Surrogate-model predictions

crystal & symmetry & case & method & remark & result \\
\hline
rutile SnO2 & - & Ta-on-Sn substitution adjacent to Mg substituting for Sn & estimated HSE06 & shallow levels aren't counted & transition level above valence band (+1/0) 0.52 eV \\
tetragonal SrTiO3 & I4/mcm & Al on Sr's site next to Si on O's site & ML-estimated HSE06 & shallow levels aren't counted & thermodynamic charge transition level (+5/+3) from the valence band 2.31 eV \\
cubic Sc2O3 & - & vacancy on the scandium site next to a nickel atom at an interstitial site & surrogate HSE06 & shallow levels aren't counted & thermodynamic charge transition level (+2/0) from the valence band 1.02 eV \\
α-quartz SiO2 & - & nearest-neighbor pair of tin replacing a silicon atom and lithium at a silicon site & surrogate HSE06 & shallow levels aren't counted & ε(+1/0) referenced to the valence band edge 1.73 eV \\
wurtzite GaN & - & single H interstitial as a nearest neighbour of one O atom in an interstitial position & ML-HSE06 & shallow levels aren't counted & transition level above valence band (+1/-1) 2.03 eV \\
h-BN & P63/mmc & Nb in place of one B atom next to an extra, interstitial H atom & estimated HSE06 & shallow levels aren't counted & E(0/-1) − E_VBM 4.29 eV \\
bixbyite In2O3 & Ia-3 & complex of La substituting for In and interstitial O & ML-predicted HSE06 & shallow levels aren't counted & +1/0 ionization level above the VBM 1.01 eV \\
polar orthorhombic HfO2 & - & Be_i interstitial beside a W atom occupying a Hf site & surrogate HSE06 & shallow levels aren't counted & transition level above valence band (+2/0) 4.22 eV \\